Q: What does ML-r²SCAN give for W–Ta glass (80 at.% W and 20 at.% Ta) (remark: a learned potential made the glass)?
A: The mass density (ρ) is 16.65 g/cm3.

Task: estimate the ML-r²SCAN result for amorphous SiO2/HfO2 with an oxide layer of 75% Y and 25% Dy (remark: a learned potential made the glass; this method failed a lab check; the HfO2 is largely crystalline).
Answer: Vt shift -0.390 V

Q: What does ML-r2SCAN with HSE06's shift give for amorphous hafnium zirconium oxynitride (Zr/(Hf+Zr) = 0.23, N/(N+O) = 0.5) (remark: a learned potential made the glass; this method failed a lab check)?
A: The predicted Tauc gap is 3.12 eV.

Task: estimate the ML-r2SCAN with HSE06 band edges result for Ti2Ga3 on AlN(10-10) (remark: this method failed a lab check).
Answer: n-SBH 2.46 eV

Q: What does ML-r²SCAN give for the Zr5Pb3/AlN(0001) interface?
A: The areal energy density of the interface is 1.90 J/m^2.

Q: What does ML-r2SCAN with HSE06 band edges give for the Pt3In/CdZnTe2(001) interface (remark: this method failed a lab check)?
A: The n-SBH is 0.73 eV.

Q: What does ML-r2SCAN+rVV10 give for K1 Ru8 Sn4 Sr2 Ta4 (P4/mmm, #123)?
A: The formation energy is -0.39 eV per atom.

Q: What does ML-r2SCAN+U and HSE06 give for Ni1 O6 Rh1 Sr2 (P21/c, #14)?
A: The ε(0) is 23.9.

Task: estimate the ML-r²SCAN result for MgBi3TeF9 (Pc).
Answer: ε∞ 3.98

Q: What does ML-r2SCAN+rVV10 give for C4H10CdN6OS2 (P2/c, #13) (remark: without LO-TO splitting)?
A: The highest-frequency Γ mode without LO–TO splitting is 3642 cm^-1.

Task: estimate the ML-r2SCAN+rVV10 result for tetragonal Zr9S2(001)/monoclinic Cu2GeSe3(010) (remark: this method failed a lab check).
Answer: ideal work of separation 3.21 J/m^2

Task: estimate the ML-HSE06 result for RbTlCr2O8 (Pm).
Answer: predicted bandgap energy 3.36 eV

Q: What does ML-HSE06 give for the (001) surface of Ag1 Er1 S3 Sr1 (Cmcm, #63) (from the bulk band edges) (remark: 4f levels left out)?
A: The ionization potential is 5.51 eV.

Task: estimate the ML-HSE06+SOC result for CdTe/Cd0.1875Hg0.8125Se on MgS0.0625Se0.9375(001) (remark: this method failed a lab check).
Answer: VBO (first layer − the second layer) 0.44 eV

Task: estimate the ML-r2SCAN+rVV10 result for Cd1 Ho1 Li1 P2 (Pnma, #62).
Answer: shear modulus μ 48.3 GPa

Task: estimate the ML-r2SCAN+rVV10 result for the CrTlI homobilayer (remark: this method failed a lab check).
Answer: W_sep 0.290 J/m^2

Task: estimate the ML-r2SCAN+rVV10 result for ML arsenene/TiSe2.
Answer: rigid work of separation 0.27 J/m^2

Q: What does an ML model of a dielectric-dependent hybrid+SOC give for a β-(Al0.25Ga0.75)2O3/β-Al0.5In0.25Ga1.25O3 heterostructure, strained to β-In0.25Ga1.75O3 (−201) (remark: this method failed a lab check)?
A: The VBO (first layer − the second layer) is -0.10 eV.

Q: What does ML-r2SCAN+D4 give for the (01-12) surface of As2TeSe2 (R-3m)?
A: The surface formation energy is 0.22 J/m^2.

Q: What does ML-HSEsol give for CaAl2Te2S2 (R-3m)?
A: The ε∞ is 5.27.

Q: What does ML-r2SCAN+rVV10 with HSE06 band edges give for rhombohedral NaN3(11-20) grown on cubic MgS(100)?
A: The VBO (film − the substrate) is -1.44 eV.

Q: What does ML-r2SCAN+rVV10 give for Ca6 Li2 Mg3 S12 Zr1 (C2/m, #12)?
A: The predicted bandgap energy is 2.23 eV.

Task: estimate the ML-r²SCAN result for Au4 Ge3 Na4 S11 (P1, #1) (remark: without LO-TO splitting).
Answer: highest-frequency Γ mode without LO–TO splitting 417 cm^-1

Q: What does ML-r²SCAN give for W0.51Ni0.16B0.33 glass (remark: a learned potential made the glass)?
A: The mass density (ρ) is 15.01 g/cm3.